Values estimated by a neural network for real and hypothetical materials (not calculations):

We ran ML-r2SCAN on crystalline AlZr on amorphous HfSiO4 (remark: a learned potential made the glass) and found that its unrelaxed work of adhesion is 2.18 J/m².
We ran ML-r2SCAN on crystalline Zr3Be in contact with a-HfO2 (remark: a learned potential made the glass) and found that its unrelaxed work of adhesion is 3.83 J/m².
We ran ML-r2SCAN on Lu3Ta in contact with a-Al2O3 (remark: a learned potential made the glass) and found that its unrelaxed work of adhesion is 4.14 J/m².
We ran ML-r2SCAN on crystalline Ta3Pt in contact with a-Al2O3, interfacial oxygen 7 nm⁻² (remark: a learned potential made the glass) and found that its unrelaxed work of adhesion is 2.13 J/m².
When largely disordered MoTl in contact with a-ZrO2, interfacial oxygen 4.5 nm⁻² is calculated with ML-r2SCAN (remark: a learned potential made the glass), the unrelaxed work of adhesion is 2.14 J/m².
We ran ML-r2SCAN on crystalline Ru3Zr in contact with a-Al2O3, interfacial oxygen 4.5 nm⁻² (remark: a learned potential made the glass) and found that its unrelaxed work of adhesion is 2.95 J/m².
We ran ML-r2SCAN on crystalline Cd in contact with a-Al2O3 (remark: a learned potential made the glass) and found that its unrelaxed work of adhesion is 0.43 J/m².
When crystalline Hf3TaN4 in contact with a-Al2O3, interfacial oxygen 2 nm⁻² is calculated with ML-r2SCAN (remark: a learned potential made the glass), the unrelaxed work of adhesion is 3.10 J/m².